Machine-learning estimates, not calculations

gallium nitride GaN, (Cl_N + Hf_Ga) complex
functional: surrogate HSE06
binding energy (positive if they attract) (Cl_N(0) + Hf_Ga(+1) → Cl_N–Hf_Ga(+1)): 0.17 eV

polar orthorhombic HfO2 (Pca21), (Cd_Hf + H_i) complex
functional: ML-HSE06
binding energy (positive if they attract) (Fermi level at mid-gap): 0.83 eV

diamond cubic Si (Fd-3m), interstitial Ni next to interstitial Ni
functional: ML-predicted HSE06
binding energy (positive if they attract) (between neutral defects): 0.12 eV

α-quartz O2Si, (B_Si + Li_Si) complex
functional: ML-estimated HSE06
binding energy (positive if they attract) (between neutral defects): 2.37 eV

4H-SiC (P63mc), Cl on C's site next to Sb on C's site
functional: ML-predicted HSE06
binding energy (positive if they attract) (Cl_C(+3) + Sb_C(+1) → Cl_C–Sb_C(+4)): -1.19 eV

corundum (Al2O3), (Li_Al + Na_Al) complex
functional: ML-estimated HSE06
binding energy (positive if they attract) (Li_Al(-2) + Na_Al(-1) → Li_Al–Na_Al(-3)): -0.11 eV

indium gallium zinc oxide InGaZnO4 (P2/m), (Nb_In + Zn_Ga) complex, modeled as an ordered alloy
functional: surrogate HSE06
binding energy (positive if they attract) (between neutral defects): 3.06 eV

β-Ga2O3 (C2/m), interstitial F next to interstitial F
functional: ML-HSE06
binding energy (positive if they attract) (F_i(-1) + F_i(-1) → F_i–F_i(-2)): 0.06 eV